Estimates from a network trained on simulations for real and hypothetical materials (not calculations).

Calculations on K3La(AsO4)2 [P21] with ML-HSE06 hybrid DFT yield a refractive index of 1.66.